Task: estimate the ML-r2SCAN + SOC result for orthorhombic BaLaCuS3 (Cmcm).
Answer: conduction band spin splitting parameter α_c 0.0000 eV Å

Task: estimate the ML-r2SCAN + SOC result for monoclinic Ge7HBrKNO4 (P21/c).
Answer: conduction band spin splitting parameter α_c 0.0000 eV Å

Q: What does ML-r2SCAN + SOC give for tetragonal Ra2SnO4 (I4/mmm)?
A: The conduction band spin splitting parameter α_c is 0.0000 eV Å.

Task: estimate the ML-r2SCAN + SOC result for Rb2AuBr7 (I4/mmm).
Answer: conduction band spin splitting parameter α_c 0.0000 eV Å

Q: What does ML-r2SCAN + SOC give for orthorhombic Ba2HgSe3 (Pnma)?
A: The conduction band spin splitting parameter α_c is 0.0000 eV Å.

Q: What does ML-r2SCAN + SOC give for monoclinic SrCoAl2Te5 (P21/c)?
A: The conduction band spin splitting parameter α_c is 0.0000 eV Å.

Q: What does ML-r2SCAN + SOC give for orthorhombic Gd3SiO5N (Cmc21)?
A: The conduction band spin splitting parameter α_c is 0.0608 eV Å.

Task: estimate the ML-r2SCAN + SOC result for monoclinic Ca2NpO5 (P21/c).
Answer: conduction band spin splitting parameter α_c 0.0000 eV Å

Task: estimate the ML-r2SCAN + SOC result for tetragonal Rb4Os2OCl10 (I4/mmm).
Answer: conduction band spin splitting parameter α_c 0.0000 eV Å

Task: estimate the ML-r2SCAN + SOC result for CsZnBrCl2 (P21/m).
Answer: conduction band spin splitting parameter α_c 0.0000 eV Å

Q: What does ML-r2SCAN + SOC give for hexagonal RbLa2C6O6N6Br (P63/m)?
A: The conduction band spin splitting parameter α_c is 0.0000 eV Å.

Task: estimate the ML-r2SCAN + SOC result for H15C12N9O10 (P-1).
Answer: conduction band spin splitting parameter α_c 0.0000 eV Å

Q: What does ML-r2SCAN + SOC give for orthorhombic NaAgCaI4 (Imma)?
A: The conduction band spin splitting parameter α_c is 0.0000 eV Å.

Q: What does ML-r2SCAN + SOC give for orthorhombic ordered K0.4Rb0.6NaHgSe2 (Cmmm)?
A: The conduction band spin splitting parameter α_c is 0.0000 eV Å.

Q: What does ML-r2SCAN + SOC give for tetragonal ordered RbI0.2Br0.8 (I4/mmm)?
A: The conduction band spin splitting parameter α_c is 0.0000 eV Å.

Q: What does ML-r2SCAN + SOC give for monoclinic BaAgTlS3 (P21/m)?
A: The conduction band spin splitting parameter α_c is 0.0000 eV Å.

Q: What does ML-r2SCAN + SOC give for monoclinic LiSO3Br (C2/m)?
A: The conduction band spin splitting parameter α_c is 0.0000 eV Å.

Task: estimate the ML-r2SCAN + SOC result for monoclinic ordered TlSn0.5Ge0.5I3 (Cm).
Answer: conduction band spin splitting parameter α_c 0.4282 eV Å

Q: What does ML-r2SCAN + SOC give for orthorhombic Be(NH2)I (Pmma)?
A: The conduction band spin splitting parameter α_c is 0.0000 eV Å.

Q: What does ML-r2SCAN + SOC give for monoclinic Pr2ScAlO6 (P21/c)?
A: The conduction band spin splitting parameter α_c is 0.0000 eV Å.

Task: estimate the ML-r2SCAN + SOC result for Pb35Bi2Ti11O72 (Pm).
Answer: conduction band spin splitting parameter α_c 0.1644 eV Å

Q: What does ML-r2SCAN + SOC give for monoclinic Rb2CeBr4F2 (C2/m)?
A: The conduction band spin splitting parameter α_c is 0.0000 eV Å.

Task: estimate the ML-r2SCAN + SOC result for monoclinic K2Na3GaO4 (P21/c).
Answer: conduction band spin splitting parameter α_c 0.0000 eV Å

Q: What does ML-r2SCAN + SOC give for monoclinic Mg3Ir2H12 (Cm)?
A: The conduction band spin splitting parameter α_c is 0.1726 eV Å.

Task: estimate the ML-r2SCAN + SOC result for monoclinic Cr2GaPO6 (P21/c).
Answer: conduction band spin splitting parameter α_c 0.0000 eV Å

Q: What does ML-r2SCAN + SOC give for Ba2Zr7O16 (R-3)?
A: The conduction band spin splitting parameter α_c is 0.0000 eV Å.

Q: What does ML-r2SCAN + SOC give for rhombohedral CsTl(SO4)2 (R-3)?
A: The conduction band spin splitting parameter α_c is 0.0000 eV Å.

Task: estimate the ML-r2SCAN + SOC result for orthorhombic Ba2BiInO5 (Cmc21).
Answer: conduction band spin splitting parameter α_c 0.2217 eV Å

Q: What does ML-r2SCAN + SOC give for monoclinic Rb3YBi2Te6 (C2/m)?
A: The conduction band spin splitting parameter α_c is 0.0000 eV Å.

Task: estimate the ML-r2SCAN + SOC result for trigonal BaMg5P4 (P-3m1).
Answer: conduction band spin splitting parameter α_c 0.0000 eV Å

Q: What does ML-r2SCAN + SOC give for tetragonal Li5AgI4 (I4/mmm)?
A: The conduction band spin splitting parameter α_c is 0.0000 eV Å.

Q: What does ML-r2SCAN + SOC give for triclinic C14H15BrAs4Te (P-1)?
A: The conduction band spin splitting parameter α_c is 0.0000 eV Å.